Crystal & Theory & Remark & Estimated optical gap E$_{opt}$ from Tauc extrapolation [eV] \\
\hline
a-Si$_{0.5}$B$_{0.39}$Al$_{0.11}$O$_{1.75}$ & ML-r2SCAN with HSE06's shift & a learned potential made the glass; this method failed a lab check & 7.73 \\
a-(CaO)$_{0.494}$(GeO$_{2}$)$_{0.382}$(Nb$_{2}$O$_{5}$)$_{0.124}$ & ML-r2SCAN with HSE06's shift & a learned potential made the glass; this method failed a lab check & 4.76 \\
a-Sn$_{25}$La$_{24}$Si$_{17}$Se$_{34}$ (at.%) & ML-r2SCAN with HSE06's shift & a learned potential made the glass; this method failed a lab check & 1.37 \\
a-(B$_{2}$O$_{3}$)$_{0.77}$(PbO)$_{0.23}$ & ML-r2SCAN with HSE06's shift & a learned potential made the glass; this method failed a lab check & 5.45 \\
a-Bi$_{31}$Te$_{54}$Se$_{15}$ (at.%) & ML-r2SCAN with HSE06's shift & a learned potential made the glass; this method failed a lab check & 0.87 \\
a-Sn$_{10}$Ge$_{48}$Si$_{15}$S$_{27}$ (at.%) & ML-r2SCAN with HSE06's shift & a learned potential made the glass; this method failed a lab check & 0.66 \\
amorphous Si85B15 oxynitride with 8% N & ML-r2SCAN with HSE06's shift & a learned potential made the glass; this method failed a lab check & 6.79 \\
amorphous Ta72Si21Nb7 oxide & ML-r2SCAN with HSE06's shift & a learned potential made the glass; this method failed a lab check & 4.68 \\
amorphous Ti66Sn28Pb6 oxide & ML-r2SCAN with HSE06's shift & a learned potential made the glass; this method failed a lab check & 3.82 \\
a-Ge$_{28}$Sb$_{9}$S$_{63}$ (at.%) & ML-r2SCAN with HSE06's shift & a learned potential made the glass; this method failed a lab check & 2.15 \\
a-(TiO$_{2}$)$_{0.81}$(SiO$_{2}$)$_{0.092}$(GeO$_{2}$)$_{0.072}$(La$_{2}$O$_{3}$)$_{0.026}$ & ML-r2SCAN with HSE06's shift & a learned potential made the glass; this method failed a lab check & 4.13 \\
a-(HfO$_{2}$)$_{0.953}$(Y$_{2}$O$_{3}$)$_{0.047}$ & ML-r2SCAN with HSE06's shift & a learned potential made the glass; this method failed a lab check & 5.47 \\
a-Si$_{0.75}$Zr$_{0.12}$Al$_{0.08}$Mg$_{0.05}$O$_{0.877}$N$_{0.689}$ & ML-r2SCAN with HSE06's shift & a learned potential made the glass; this method failed a lab check & 3.93 \\
a-Si$_{0.85}$Zr$_{0.08}$Ba$_{0.07}$O$_{0.828}$N$_{0.734}$ & ML-r2SCAN with HSE06's shift & a learned potential made the glass; this method failed a lab check & 3.96 \\
a-(TiO$_{2}$)$_{0.742}$(Nb$_{2}$O$_{5}$)$_{0.258}$ & ML-r2SCAN with HSE06's shift & a learned potential made the glass; this method failed a lab check & 4.06 \\
amorphous Al36Si36Nb28 oxide & ML-r2SCAN with HSE06's shift & a learned potential made the glass; this method failed a lab check & 4.59 \\